Estimates, from a fitted model

# ML-estimated band gap [eV]; ML-estimated formation enthalpy [eV/atom]; ML-estimated dielectric constant
LuSBr: 3.94, -2.24, 9.6
AlCuP2O6: 3.70, -2.40, 6.4
KSn2H3O6: 4.08, -1.63, 10.0
Sm4Cu3H6O12: 2.65, -2.17, 13.1
HfTe1.55Se0.45: 0.36, -1.07, 31.5
Mn0.1Fe0.9O: 1.57, -1.50, 19.7
RbNdGe2O6: 4.65, -2.52, 10.6
AlZnO4: 5.16, -1.99, 8.8
La3YO6: 5.22, -3.78, 17.5
KMgN (Fm-3m, #225): 1.85, -0.44, 11.9
Ba2As1.27Sb0.73S5: 1.90, -1.24, 17.1
Hg5GaYTe8: 0.67, -0.43, 19.3
Er(CuS)3: 1.65, -1.02, 14.1
RbSn0.1Ge0.9Br3 (R3m, #160): 2.47, -1.25, 14.7
Sr2NiOsO6: 0.62, -2.12, 15.5
Li0.7Mg2AlAg0.3S4: 3.95, -1.51, 9.6